Estimates, from a fitted model

ML-estimated band-gap energy [electronvolts]:
Te8Pb5Au (P-42c, No. 112): 0.21
BaGeSO6: 6.02
ZrS1.6Se0.4: 1.60
Sr2Y0.96Er0.04InSe5: 2.36
PdO0.95N0.05: 0.83
ordered K0.5Rb1.5S: 2.78
EuErCuSe3: 1.78
K2Cd(SO3)2: 5.28